Machine-learning estimates for real and hypothetical materials:

| Formula | Space group | System | Theory | Formation energy E_f [eV] |
|---|---|---|---|---|
| Ag2HfSn | Fm-3m | neutral Sn vacancy, Sn-rich | ML-r2SCAN meta-GGA | 0.7 |
| Sr2Mn3Bi2O2 | I4/mmm | neutral V_O defect, O-rich | ML-r2SCAN meta-GGA | 5.1 |
| Sc7In2Te2 | Imm2 | neutral In vacancy, In-rich | ML-r2SCAN meta-GGA | 2.6 |
| Ca4O3 | Pmmm | neutral V_O defect, O-rich | ML-r2SCAN+U | 7.0 |
| PbCu2O2 | C2/c | neutral V_O defect, O-rich | ML-r2SCAN meta-GGA | 3.3 |
| FeHC5O4 | C2/m | neutral V_O defect, O-rich | ML-r2SCAN meta-GGA | 4.2 |
| Mg2Ni3GeTeO10 | P21/c | neutral V_O defect, O-rich | ML-r2SCAN meta-GGA | 3.1 |
| CaHf4N6 | P21/m | neutral V_N defect, N-rich | ML-r2SCAN meta-GGA | 3.2 |
| NaSr3GaAs2S2 | P422 | neutral V_S defect, S-rich | ML-r2SCAN meta-GGA | 5.2 |
| AlTi4N4 | I4/m | neutral V_Ti defect, Ti-rich | ML-r2SCAN meta-GGA | 2.9 |
| Ce4AcTm3Se8 | R-3m | neutral Ac vacancy, Ac-rich | ML-r2SCAN+rVV10 | 1.4 |
| Hf5CoRh4 | P4/mmm | neutral Rh vacancy, Rh-rich | ML-r2SCAN meta-GGA | 1.9 |